Machine-learning estimates for possibly hypothetical materials (not first-principles results):

* amorphous In₁₀Si₂₄Te₆₆: ML-r2SCAN+rVV10 (remark: a learned potential made the glass) gravimetric density 4.7 g/cm3
* amorphous (SnO₂)₀.₇₄₂(Na₂O)₀.₂₅₈: ML-r2SCAN+rVV10 (remark: a learned potential made the glass) gravimetric density 5.3 g/cm3
* amorphous Fe47Si21Zr21Co11: ML-r2SCAN (remark: a learned potential made the glass) gravimetric density 6.8 g/cm3
* amorphous Mo59Y21B20: ML-r2SCAN (remark: a learned potential made the glass) gravimetric density 7.5 g/cm3
* amorphous (HfO₂)₀.₇₁₄(La₂O₃)₀.₁₉(CaO)₀.₀₉₅: ML-r2SCAN+rVV10 (remark: a learned potential made the glass) gravimetric density 7.9 g/cm3
* amorphous Ni76Mo18N6: ML-r2SCAN (remark: a learned potential made the glass) gravimetric density 9.2 g/cm3
* amorphous (Al₂O₃)₀.₃₁₆(TiO₂)₀.₅₉₂(ZnO)₀.₀₉₂: ML-r2SCAN+rVV10 (remark: a learned potential made the glass) gravimetric density 3.7 g/cm3
* amorphous (SiO₂)₀.₅₁₉(GeO₂)₀.₂₉₆(ZrO₂)₀.₁₂₇(B₂O₃)₀.₀₅₈: ML-r2SCAN+rVV10 (remark: a learned potential made the glass) gravimetric density 2.9 g/cm3
* amorphous In75Sr25 oxide: ML-r2SCAN+rVV10 (remark: a learned potential made the glass) gravimetric density 6.2 g/cm3
* amorphous Sn71Si19Hf10 oxide: ML-r2SCAN+rVV10 (remark: a learned potential made the glass) gravimetric density 6.0 g/cm3
* amorphous As₃₁Te₆₃Se₆: ML-r2SCAN+rVV10 (remark: a learned potential made the glass) gravimetric density 5.4 g/cm3
* amorphous Ba₇Se₁₀S₈₃: ML-r2SCAN+rVV10 (remark: a learned potential made the glass) gravimetric density 2.6 g/cm3
* amorphous (Bi₂O₃)₀.₇₅(Ga₂O₃)₀.₂₅: ML-r2SCAN+rVV10 (remark: a learned potential made the glass) gravimetric density 7.7 g/cm3
* amorphous (GeO₂)₀.₉₄₇(Y₂O₃)₀.₀₅₃: ML-r2SCAN+rVV10 (remark: a learned potential made the glass) gravimetric density 4.0 g/cm3
* amorphous (Ga₂O₃)₀.₄₇₈(In₂O₃)₀.₂₆₁(ZnO)₀.₁₃₉(HfO₂)₀.₁₂₂: ML-r2SCAN+rVV10 (remark: a learned potential made the glass) gravimetric density 6.2 g/cm3
* Co₅₉Hf₂₂Fe₁₉ glass: ML-r2SCAN (remark: a learned potential made the glass) gravimetric density 10.6 g/cm3